Compound	Theory	Remark	Electron barrier height [eV]
ScO$_{1.09}$N$_{0.27}$/Si stack	ML-r²SCAN with hybrid band edges	a learned potential made the glass; this method failed a lab check	1.3
Hf$_{0.9}$P$_{0.1}$O$_{2.05}$/4H-SiC stack	ML-r²SCAN with hybrid band edges	a learned potential made the glass; this method failed a lab check	1.2
Dy$_{0.7}$Hf$_{0.3}$O$_{1.65}$/SiGe$_{3}$ stack	ML-r²SCAN with hybrid band edges	a learned potential made the glass; this method failed a lab check; 4f levels left out	2.3
amorphous Ta0.9Be0.1O2.35 on Ge	ML-r²SCAN with hybrid band edges	a learned potential made the glass; this method failed a lab check	1.6